These calculated values have been blurred a little, so none is exact

β-Ga$_2$O$_3$ (No. 12), $\mathrm{Cl_{O}}$–$\mathrm{Fe_{Ga}}$ center by approximate DFT-HSE06 → binding energy E$_b$ (neutral pair from neutral constituents, isolated defects minus complex) 1.04 eV
ferroelectric orthorhombic HfO$_2$, $\mathrm{F_{O}}$–$\mathrm{Va_{Hf}}$ center by approximate DFT-HSE06 (remark: the host may rearrange around F_O–v_Hf(0); F_O–v_Hf can rearrange into a lower defect; the host may rearrange around v_Hf(-1); v_Hf can rearrange into a lower defect) → binding energy E$_b$ (($\mathrm{F_{O}}$–$\mathrm{Va_{Hf}}$)$^{0}$ from $\mathrm{F_{O}}^{+}$ + $\mathrm{Va_{Hf}}^{-}$, isolated defects minus complex) 1.07 eV
4H-SiC, $\mathrm{As_{Si}}$–$\mathrm{Mg_{Si}}$ center by approximate DFT-HSE06 → binding energy E$_b$ (neutral pair from neutral constituents, isolated defects minus complex) 3.02 eV
diamond cubic Si (Fd-3m), Sb on Si's site next to a vacancy of Si by approximate DFT-HSE06 → binding energy E$_b$ (p-type limit, E$_F$ = E$_v$, isolated defects minus complex) 0.61 eV
wurtzite GaN, $\mathrm{S_{N}}$–$\mathrm{H_{i}}$ center by approximate DFT-HSE06 → binding energy E$_b$ (neutral pair from neutral constituents, isolated defects minus complex) 1.79 eV
hexagonal BN, $\mathrm{Al_{B}}$–$\mathrm{C_{N}}$ center by approximate DFT-HSE06 → binding energy E$_b$ (neutral pair from neutral constituents, isolated defects minus complex) -0.36 eV
alpha-quartz SiO$_2$, $\mathrm{P_{Si}}$–$\mathrm{Va_{O}}$ center by approximate DFT-HSE06 → binding energy E$_b$ (($\mathrm{P_{Si}}$–$\mathrm{Va_{O}}$)$^{-}$ from $\mathrm{P_{Si}}^{-}$ + $\mathrm{Va_{O}}^{0}$, isolated defects minus complex) 1.39 eV
wurtzite ZnO (P63mc), Cl on O's site next to a vacancy of O by approximate DFT-HSE06 → binding energy E$_b$ (neutral pair from neutral constituents, isolated defects minus complex) 0.06 eV